{"formula": "RbGeP", "sg": "P63mc, no. 186", "case": "(21-30) surface plane", "xc": "ML-r²SCAN", "ionization potential [eV]": 2.53}